Estimates, from a fitted model

For each compound: ML-estimated formation enthalpy [eV per atom]; ML-estimated volume per atom [Å³]; ML-estimated Debye temperature [kelvins]; ML-estimated shear modulus μ [GPa]; ML-estimated bulk modulus K [gigapascals]
tetragonal I1 Zr2 [I4/mmm, #139], -0.70 26.1 222 26.8 45.6
N1 O1 Rb1 Ti1, -1.97 16.52 353 36.4 78
Mn1 O4 S2, -1.53 14.33 343 21.5 40.5
NbSnI2Br5, -0.77 34.2 123 7.7 13.8
NaAs2, -0.32 25.2 223 12.7 25.6
As7 Rb4 Ti1, -0.56 31.2 182 12.2 22.4
Ag1 F4 Ho1, -3.27 13.86 280 27.9 88
Li2O5, -0.80 9.71 467 23.3 32.1